Machine-learning estimates, not calculations

Within ML-estimated r2SCAN+rVV10, Pm-3m ScRh3(100) deposited on Fm-3m CaS(100) (remark: this method failed a lab check: work of separation) is found to have a work of separation of 1.86 J/m². Within ML-estimated r2SCAN+rVV10, Pnma Co2Si(101) deposited on Fm-3m Pb(111) is found to have a work of separation of 2.41 J/m². P-3m1 Ta2C(0001) deposited on P21/m MoTe2(001) was studied in ML-estimated r2SCAN+rVV10, where its work of separation equals 1.91 J/m². Within ML-estimated r2SCAN+rVV10, Cmcm Pd3Te2(010) deposited on I4/mcm CoSn2(110) is found to have a work of separation of 1.96 J/m². Within ML-estimated r2SCAN+rVV10, Fd-3m Pd13Te3(100) deposited on P42/mnm MgTa2O6(100) (remark: this method failed a lab check: work of separation) is found to have a work of separation of 0.92 J/m². Within ML-estimated r2SCAN+rVV10, Im-3m Cs(100) deposited on R-3 Ba2BiSbO6(01-12) (remark: this method failed a lab check: work of separation) is found to have a work of separation of 0.87 J/m². Ce(001) on C-ended Ti3AlC(111) (antiperovskite structure) was studied in ML-estimated r2SCAN+rVV10 (remark: this method has passed no lab check, and failed one on pairs that react), where its work of separation equals 3.44 J/m². Within ML-estimated r2SCAN+rVV10, P4/mmm NbIr(101) deposited on Fm-3m TbN(100) (remark: this method failed a lab check: work of separation) is found to have a work of separation of 2.71 J/m². Within ML-estimated r2SCAN+rVV10, Pnma Ni2Si(001) on P-3m1 MgBr2(0001) (remark: this method failed a lab check: work of separation) is found to have a work of separation of 0.37 J/m². Within ML-estimated r2SCAN+rVV10, Pm-3n Cr3Si(111) deposited on Imma Zn2SnO4(101) [spinel (111)] (remark: this method failed a lab check: work of separation) is found to have a work of separation of 3.22 J/m². a La(111) coating on AlF3(01−12) was studied in ML-estimated r2SCAN+rVV10 (remark: this method failed a lab check: a work of adhesion's change between two substrates), where its work of separation equals 1.06 J/m². P4/mmm Sr2Nb5O9(001) deposited on Pm-3m LaPb3(110) was studied in ML-estimated r2SCAN+rVV10, where its work of separation equals 1.33 J/m². Within ML-estimated r2SCAN+rVV10, P-3m1 Nd2O3(01-11) on Fm-3m CaF2(111) is found to have a work of separation of 0.99 J/m². Within ML-estimated r2SCAN+rVV10, Cmcm FeAl6(001) deposited on Fm-3m Cs2SnCl6(111) (remark: this method failed a lab check: work of separation) is found to have a work of separation of 1.06 J/m². Within ML-estimated r2SCAN+rVV10, Fm-3m LaBi(100) deposited on R-3m RbTmS2(0001) (remark: this method failed a lab check: work of separation) is found to have a work of separation of 0.23 J/m². Within ML-estimated r2SCAN+rVV10, P21/c Ag2SiS3(001) on P-4m2 InGaSb2(100) [zincblende (110)] is found to have a work of separation of 0.46 J/m². Fm-3m ErAs(100) deposited on P21/c LaTaO4(001) was studied in ML-estimated r2SCAN+rVV10 (remark: this method failed a lab check: work of separation), where its work of separation equals 0.77 J/m². Within ML-estimated r2SCAN+rVV10, P63/mmc La(0001) deposited on P63/mmc BaAgSb(0001) (remark: this method failed a lab check: work of separation) is found to have a work of separation of 1.07 J/m². Within ML-estimated r2SCAN+rVV10, a Ba(110) coating on Zr-terminated SrZrO3(010) (remark: this method failed a lab check: a work of adhesion's change between two substrates) is found to have a work of separation of 1.31 J/m². Within ML-estimated r2SCAN+rVV10, R-3m HgIn(10-14) deposited on Pmn21 WTe2(001) is found to have a work of separation of 0.57 J/m². Fm-3m Au(110) deposited on Pnnm InS(010) was studied in ML-estimated r2SCAN+rVV10 (remark: this method failed a lab check: work of separation), where its work of separation equals 1.3 J/m². Within ML-estimated r2SCAN+rVV10, Fm-3m CaF2(110) deposited on P21/c Ba2TiO4(10-1) is found to have a work of separation of 0.97 J/m². Within ML-estimated r2SCAN+rVV10, Pm-3n Cr3Si(110) deposited on P6/mmm TaB2(10-12) is found to have a work of separation of 5.38 J/m². P-3m1 SrMg2As2(0001) deposited on P-3m1 CaZn2P2(10-11) was studied in ML-estimated r2SCAN+rVV10, where its work of separation equals 0.91 J/m².